Output of a DFT surrogate for materials that may not exist (not first-principles results):

With ML-r2SCAN+D3, we obtain for a-Sb$_{19}$Te$_{81}$ (remark: a learned potential made the glass) a per-atom formation energy of 0.1 eV atom⁻¹.